Machine-learning estimates for possibly hypothetical materials (not first-principles results):

| Formula | Method | Remark | Φ_Bn [eV] |
|---|---|---|---|
| cubic TmTl (100)/monoclinic GdNbO4 (010) contact | ML-r2SCAN+rVV10 with HSE06 band edges | this method failed a lab check; 4f levels left out | 0.72 |